Surrogate-model predictions

compound  symmetry  system  functional  result
cubic GaP  -  carbon substituting for gallium paired with yttrium substituting for gallium  estimated DFT-HSE06  association energy (positive = bound) for C_Ga⁺ + Y_Ga⁰ -> (C_Ga-Y_Ga)⁺ 0.46 eV
beta-Ga2O3  C2/m  Al on Ga's site next to Cd on Ga's site  ML-predicted DFT-HSE06  association energy (positive = bound) for Al_Ga⁰ + Cd_Ga⁰ -> (Al_Ga-Cd_Ga)⁰ 0.07 eV
diamond cubic Si  -  substitutional silver dopant paired with a substitutional silver dopant  estimated DFT-HSE06  association energy (positive = bound) for Ag_Si⁻ + Ag_Si⁰ -> (Ag_Si-Ag_Si)⁻ 1.82 eV
low quartz (SiO₂)  -  antimony substituting for silicon paired with a hydrogen interstitial  ML-predicted DFT-HSE06  association energy (positive = bound) for neutral pair from neutral constituents 3.9 eV
wurtzite GaN  P63mc  Sc on Ga's site next to interstitial K  ML-DFT-HSE06  association energy (positive = bound) for neutral pair from neutral constituents 0.15 eV
ZnTe  F-43m  Si on Zn's site next to interstitial Zn  surrogate DFT-HSE06  association energy (positive = bound) for Si_Zn⁰ + Znᵢ⁰ -> (Si_Zn-Znᵢ)⁰ 1.13 eV
monoclinic HfO₂  P2₁/c  phosphorus substituting for oxygen paired with a lithium interstitial  estimated DFT-HSE06  association energy (positive = bound) for neutral pair from neutral constituents 3.61 eV
HfZrO₄  Pc  calcium substituting for zirconium paired with germanium substituting for hafnium, ordered mixed crystal  ML-predicted DFT-HSE06  association energy (positive = bound) for Ca_Zr⁰ + Ge_Hf⁰ -> (Ca_Zr-Ge_Hf)⁰ 0.82 eV
2H-WSe2  P63/mmc  Al on W's site next to Mg on W's site  surrogate DFT-HSE06  association energy (positive = bound) for neutral pair from neutral constituents 1.01 eV
rutile TiO₂  P4₂/mnm  aluminum substituting for titanium paired with a lithium interstitial  ML-DFT-HSE06  association energy (positive = bound) for Al_Ti⁻ + Liᵢ⁺ -> (Al_Ti-Liᵢ)⁰ 0.14 eV
rhombohedral LaAlO3  R-3c  Se on O's site next to Si on Al's site  ML-DFT-HSE06  association energy (positive = bound) for Se_O⁰ + Si_Al⁺ -> (Se_O-Si_Al)⁺ 0.19 eV
zinc-blende SiGe  -  lithium substituting for silicon paired with a silicon self-interstitial, ordered mixed crystal  ML-DFT-HSE06  association energy (positive = bound) for neutral pair from neutral constituents 2.76 eV